rhombohedral TbSbSe3 (R3m), at 300 K by ML-r²SCAN+rVV10 -> lattice thermal conductivity without isotope scattering 2.3 W m-1 K-1
melt-quenched amorphous lanthanum silicon aluminum oxynitride (Si/(La+Si+Al) = 0.4, Al/(La+Si+Al) = 0.15, N/(N+O) = 0.2) by an ML model of a learned potential -> density 4.6 g/cc
monoclinic Dy2(CN2)3 (C2/m), V_{N} by ML-DD-RSH-CAM (remark: further charges may be stable; 4f levels left out) -> donor level (+/0) above E_v 4.0 eV
tetragonal ordered Hf1.5Ti0.5Zn (P4mm) by ML-DFT (r2SCAN) -> α_V/3 at 300 K 9 10⁻⁶/K